# Machine-learning estimates for known or invented materials (not calculations)

[ML-r2SCAN+U+rVV10] CoO(CO2)Cl in P4/nmm: volume per atom = 13.9 Å^3/atom